Approximate values: calculated results with some random noise added.

The approximate HSE06 + SOC number for the band offset CBM(In0.8125Al0.1875P) − CBM(In0.875Ga0.125P) of In0.875Ga0.125P/In0.8125Al0.1875P on InP(001) is 0.12 eV.
Using approximate r2SCAN+rVV10 with HSE06 band edges, we find that the band offset VBM(PbSe) − VBM(MgRh2O4) for Fm-3m PbSe(100) on Fd-3m MgRh2O4(100) is about 0.75 eV.
The approximate DFT-HSE06 data give the metastable (+/0) level relative to the valence band maximum for an interstitial H atom complexed with an In-for-Zn substitution (H(i)–In(Zn)) in Se1 Zn1 as 0.2 eV.
Density functional theory with approximate DFT-r2SCAN puts the (0/2−) level relative to the valence band maximum for an Al-for-Si substitution complexed with an Al-for-Si substitution (Al(Si)–Al(Si)) in zircon-type ZrSiO4 at 0.3 eV.
Based on approximate r2SCAN+rVV10, the W_sep for FeAl6(001) on BaSnO3(110) (remark: this method failed a lab check: work of separation) is estimated at 2.89 J m⁻².
Note on the Al0.5Ga0.5N/Al0.1875Ga0.8125N interface on a (0001) AlN substrate (remark: this method failed a lab check: barrier for holes): band offset VBM(Al0.5Ga0.5N) − VBM(Al0.1875Ga0.8125N) with approximate HSE06 + SOC is about -0.43 eV.
What does approximate DFT-r2SCAN give for the segregation energy from bulk Si0.5Ge0.5 of B substituting for Ge or Si at the Si0.5Ge0.5/Si(111) heterointerface (1.95×10¹⁴ cm⁻²) (remark: the alloy is an ordered stand-in)? about 0.03 eV.
According to approximate DFT-HSE06, the band offset shift (AlAs − GaAs) for O in place of As at the interface of AlAs on GaAs(001) (1.56×10¹⁴ per cm²) (remark: a nearly equal site gives another shift) equals about 0.00 eV.
Within the approximate DFT-r2SCAN approximation, the metastable (−/2−) level relative to the valence band maximum for an interstitial H atom complexed with a Li-for-Zn substitution (H(i)–Li(Zn)) in Se1 Zn1 takes the value 1.27 eV.
With approximate DFT-HSE06, the Eb (neutral defects, energy cost of separating the pair) for a N-for-O substitution complexed with a Mg-for-In substitution (N(O)–Mg(In)) in c-In2O3 is about 1.03 eV.
The W_sep that approximate r2SCAN+rVV10 assigns to K(110)/SrO(110) (remark: this method failed a lab check: a work of adhesion's change between two substrates) is about 1.5 J m⁻².
Within approximate DFT-HSE06, the band offset shift (In0.5Al0.5P − In0.5Ga0.5P) for B replacing Al, Ga or In at the interface of In0.5Al0.5P grown on (001) In0.5Ga0.5P (1.55×10¹⁴ cm⁻²) comes to about -0.01 eV.
Q: What is the approximate DFT-r2SCAN segregation free energy at grain boundaries (ΔF_seg) for F in Rh at 550 K? A: -0.9 eV.
At the approximate DFT-r2SCAN level, the segregation energy from bulk GaAs for substitutional Sb on the As site at the Al0.5Ga0.5As/GaAs(001) interface (0.78×10¹⁴ cm⁻²) is 0.04 eV.
Within the approximate DFT-HSE06 approximation, the (2+/0) level relative to the valence band maximum for an interstitial H atom complexed with an Al-for-Zn substitution (H(i)–Al(Zn)) in Te1 Zn1 takes the value 0.2 eV.
The approximate DFT-HSE06 data give the Eb (neutral defects, energy cost of separating the pair) for a Mo-for-In substitution complexed with a Hf-for-In substitution (Mo(In)–Hf(In)) in cubic In2O3 as -0.55 eV.
The hole barrier height obtained with approximate r2SCAN+rVV10 with HSE06 band edges for ML MoSSe (S side down)/Cu(110) (remark: this method failed a lab check: a barrier's change between two contacts, against spectra) is 1.81 eV.
